Crystal, Symmetry, Method, Result
hexagonal MgSb5Zn2, No. 186, ML-r²SCAN, Fermi velocity v_F (rms) 4.75 ×10⁵ m/s
tetragonal Mg2InSn8, No. 123, ML-r²SCAN, ρ_calc 6.32 g cm⁻³